Estimates for ideal, clean interfaces

ScB$_{2}$ (10-11) (P6/mmm) on top of PdAs$_{2}$ (110) (Pa-3) by surrogate r2SCAN+rVV10 => work of separation 2.39 J/m²